Formula & Symmetry & Case & Method & Remark & Result \\
\hline
LaNiPt & C2/m & - & ML-r²SCAN & - & unscreened plasma frequency 3.1 eV \\
glassy Hf0.84Ga0.16O1.92 & - & - & ML-r2SCAN with HSE06's shift & a learned potential made the glass; this method failed a lab check & estimated Eg (Tauc) 5.3 eV \\
molybdenum monocarbide (11-20) on a vanadium dihydride (111) substrate & - & - & ML-r2SCAN+rVV10 & this method failed a lab check & work of separation 3.2 J/m² \\
ML zirconium disulfide/copper(111) interface & - & - & ML-r2SCAN+rVV10 with HSE06 band edges & this method failed a lab check & Schottky barrier to the conduction band 0.3 eV \\
Nb4O5(100)/Sr2Sn(100) interface & - & - & ML-r2SCAN+rVV10 with HSE06 band edges & this method failed a lab check & Schottky barrier to the conduction band 0.1 eV \\
glassy Sb11Se69Si20 & - & - & ML-r²SCAN & a learned potential made the glass & εs 9 \\
Be1 Cu2 S4 Si1 & I-42m & phosphorus dopant on a sulfur site, growth conditions most conducive to defect formation & ML-r2SCAN with HSE06 band edges & further charges may be stable & defect formation energy with EF halfway between the VBM and CBM 0.7 eV \\
Co1 Rh2 Y2 & P-3m1 & (10-11) surface plane & ML-RPBE & - & RPBE ΔE_ads(*O) -1.7 eV \\
Bi3 Ca5 O12 & Pmc21 & (010) surface plane & ML-r²SCAN & - & workfunction 5.3 eV \\
Ba2 Ho2 Sb1 & P4/mbm & (201) surface plane & ML-r²SCAN & - & specific surface energy 0.5 J/m² \\
yttrium indium oxide/lead titanate heterostructure on a (001) Ba0.5Ca0.5Hf0.75Ge0.25O3 substrate & - & - & an ML model of a dielectric-dependent hybrid + spin-orbit coupling & this method failed a lab check & conduction-band offset (PbTiO3 minus YInO3) -1.5 eV \\
SrV6Zn6O26 & C2/c & - & ML-r2SCAN+U and HSE06 & - & static εr 9 \\
In1 P1 & F-43m & interstitial phosphorus (P_i) diffusion, path: the easiest & ML-r2SCAN+rVV10 on a learned potential's paths & - & Em 0.7 eV \\
CuGa2 on cadmium selenide (10-10) & - & - & ML-r²SCAN & - & interface energy per unit area 0.5 J/m² \\
As2 Cd2 Zn1 & I41/acd & - & ML-r²SCAN & - & electron effective mass 0.08 m₀ \\
ordered Cs1.5Rb1.5SbF6 & P21/c & - & ML-r2SCAN+rVV10 & - & hole effective mass 14 m₀ \\